Estimates, from a fitted model

# ML-estimated band gap [electron-volts]; ML-estimated mean atomic volume [Å³]
Sn0.88B0.12O2: 3.9 11.66
LaCa3Nb3O12: 4.3 13.03
Sr2FeGe2S6O: 2.4 23.0
Rb2SCl6: 2.6 27.2
YbLaTeSeO: 1.2 24.1
KLa(TeO3)2: 3.8 17.49
Ga0.73Sb1.27Se0.15: 0.68 28.1
SrGdAg0.06Cu0.94Se3: 2.0 24.5
NaSi3P3: 2.2 21.3
palladium tetrachloride: 1.4 24.2
Ag5PS3.92Se0.08Cl2: 2.7 21.5
Ta1.9Nb0.1CoO6: 3.1 11.38
Ca2Cu3AgS5: 1.7 18.69
Be0.85Zn0.15Te: 2.8 23.0
In0.1Al0.9Sb: 1.6 29.4
KTaBr6: 2.5 32.8
Ag2In2SiS6: 2.4 22.4
K0.88Rb1.12TbMo2S8H4O2 (P-1): 2.2 20.9
CsHoAgS3: 2.5 26.3
Be(InTe2)2 (I-4): 1.5 31.4
Mg2GeS4: 3.2 20.5
Ce2.97Ba0.03MoO7: 2.0 14.44
Ag0.06Cu1.94SiS3: 2.7 17.83
CuAl0.38Ga0.62Te2: 1.5 27.0
Sr0.05Ba0.95O3H4: 5.8 10.61
GaP0.8Sb0.2: 1.8 21.8
Bi1.8Ru0.2I4O13: 2.2 15.48
O4PRbZn: 6.3 15.72
NaB3P1.5Sb0.5S10: 2.9 21.7
HfCo0.05N0.95Cl (R-3m): 2.8 17.15
Li2Al2FeS6: 2.1 20.2
F6SrTi: 5.7 13.67